Estimated by a model fitted to DFT

{"formula": "α-quartz silicon dioxide", "sg": "P3_221", "case": "carbon–iron defect pair (CO–FeSi)", "xc": "ML-estimated HSE06", "binding energy of the complex (energy cost of separating the pair) for neutral defects [eV]": 2.6}
{"formula": "monoclinic zirconium oxide", "case": "complex of a tantalum dopant on a zirconium site and a vanadium interstitial defect", "xc": "estimated HSE06", "remark": "shallow levels aren't counted", "charge-state transition level (3+/2+) referenced to the VBM [eV]": 2.94}
{"formula": "4H-carborundum", "case": "chlorine–tin defect pair (ClC–SnC)", "xc": "estimated HSE06", "binding energy of the complex (energy cost of separating the pair) for (Cl(C)-Sn(C))^0 formed from Cl(C)^0 + Sn(C)^0 [eV]": 0.17}
{"formula": "zinc(II) sulfide (ZnS)", "sg": "F-43m", "case": "migration of the cobalt interstitial, zinc-blende, 3+ charge state", "xc": "ML-predicted HSE06", "migration barrier [eV]": 1.14}
{"formula": "α-gallium(III) nitride", "case": "iron–gallium defect pair (Fe(Ga)–Ga(i))", "xc": "surrogate HSE06", "binding energy of the complex (energy cost of separating the pair) for neutral defects [eV]": 2.39}
{"formula": "boron nitride (BN)", "sg": "P6_3/mmc", "case": "migration of the yttrium interstitial, hexagonal, 3+ charge state", "xc": "ML-r2SCAN", "migration barrier [eV]": 0.84}
{"formula": "indium gallium zinc oxide (InGaZnO4)", "sg": "P2/m", "case": "scandium–tungsten defect pair (ScGa–WIn), ordered arrangement of the alloy atoms", "xc": "ML-HSE06", "binding energy of the complex (energy cost of separating the pair) for (Sc(Ga)-W(In))^+ formed from Sc(Ga)^0 + W(In)^+ [eV]": 0.08}
{"formula": "wurtzite AlN", "sg": "P63mc", "case": "Mn on Al's site next to Ta on Al's site", "xc": "ML-estimated HSE06", "binding energy of the complex (energy cost of separating the pair) for neutral defects [eV]": 3.08}
{"formula": "diamond-cubic germanium", "case": "beryllium–beryllium defect pair (Be(i)–Be(i))", "xc": "ML-estimated HSE06", "binding energy of the complex (energy cost of separating the pair) for E_F at the CBM [eV]": 0.45}
{"formula": "zinc(II) oxide (ZnO)", "sg": "P6_3mc", "case": "vacancy-assisted diffusion of substitutional molybdenum on zinc sites, wurtzite, 1- charge state", "xc": "ML-predicted r2SCAN", "migration barrier [eV]": 1.71}
{"formula": "2H-tungsten disulphide", "sg": "P6_3/mmc", "case": "tantalum–zirconium defect pair (TaW–ZrW)", "xc": "surrogate HSE06", "remark": "shallow levels aren't counted", "charge-state transition level (-/2-) referenced to the VBM [eV]": 0.67}
{"formula": "lithium metatantalate (LiTaO3)", "sg": "R3c", "case": "migration of the tungsten interstitial, rhombohedral, 4+ charge state", "xc": "surrogate HSE06", "migration barrier [eV]": 3.13}
{"formula": "rutile germanium oxide", "case": "molybdenum–tellurium defect pair (MoGe–TeO)", "xc": "surrogate HSE06", "remark": "shallow levels aren't counted", "donor ionization energy (+/0) [eV]": 0.85}
{"formula": "alpha-calcium difluoride", "case": "titanium–cobalt defect pair (Ti(Ca)–Co(i))", "xc": "ML-HSE06", "binding energy of the complex (energy cost of separating the pair) for neutral defects [eV]": 0.77}
{"formula": "anatase titania", "case": "calcium–tellurium defect pair (CaTi–TeO)", "xc": "ML-estimated HSE06", "binding energy of the complex (energy cost of separating the pair) for neutral defects [eV]": 2.45}
{"formula": "zinc blende gallium(III) arsenide", "case": "silver–carbon defect pair (AgGa–CAs)", "xc": "estimated HSE06", "remark": "shallow levels aren't counted", "acceptor ionization energy (0/-) [eV]": 0.02}